A fitted model's guesses (not calculations).

Q: What does ML-r²SCAN give for ordered Mg$_{0.5}$Cd$_{0.5}$S [P-4m2, #115]?
A: The electronic contribution to the dielectric constant is 4.55.

Task: estimate the ML-r2SCAN with HSE06 band edges result for a titanium phosphide contact on β-Ga$_{2}$O$_{3}$(100) (remark: this method failed a lab check).
Answer: n-type Schottky barrier height 0.16 eV

Q: What does ML-r²SCAN give for an isolated Ba solute atom in Ir [Fm-3m, #225]?
A: The solution energy referenced to the solute's elemental chemical potential is 5.51 eV.

Task: estimate the ML-r²SCAN result for Li$_{2}$CdGeSe$_{4}$ [I-42m, #121].
Answer: E$_{form}$ -0.89 eV/atom

Task: estimate the ML-r2SCAN+rVV10 with HSE06 band edges result for Pd(001) on MgF2(110) (rutile structure).
Answer: n-type Schottky barrier height 3.41 eV

Q: What does ML-r2SCAN+rVV10 give for a tantalum(111) contact to ML titanium trisulfide?
A: The rigid work of separation is 6.75 J/m2.

Q: What does ML-r2SCAN+D4 give for a neutral N monovacancy in Zr$_{3}$Sc$_{4}$Ti$_{4}$VN$_{12}$ [P3m1, #156] (N-rich)?
A: The ΔE$_{f}$ is 2.82 eV.

Task: estimate the ML-r²SCAN result for Tl$_{2}$AgFe$_{3}$Si$_{3}$O$_{12}$ [P3, #143].
Answer: clamped-ion permittivity ε$_{∞}$ computed with the r2SCAN functional 3.72

Task: estimate the ML-r²SCAN result for Y$_{2}$CsF$_{7}$ [R-3m, #166].
Answer: total (electronic + ionic) dielectric constant 8.2

Task: estimate the ML-PBEsol + SOC result for ordered Fe$_{7}$NiAs$_{3.5}$P$_{0.5}$ [P-3, #147].
Answer: room-temperature resistivity 119 uOhm cm

Q: What does ML-r2SCAN+rVV10 with HSE06 band edges give for the Fm-3m strontium selenide (100)/P4$_{2}$/mnm magnesium fluoride (100) heterojunction?
A: The valence band discontinuity ΔE$_{v}$ (positive if higher in SrSe) is 5.83 eV.

Task: estimate the ML-HSE06 + SOC result for the germanium/Zn$_{0.5625}$Cd$_{0.4375}$S$_{0.6875}$Se$_{0.3125}$ heterojunction (substrate: Ge(001)) (remark: this method failed a lab check).
Answer: conduction band discontinuity ΔE$_{c}$ (positive if higher in Zn$_{0.5625}$Cd$_{0.4375}$S$_{0.6875}$Se$_{0.3125}$) -0.19 eV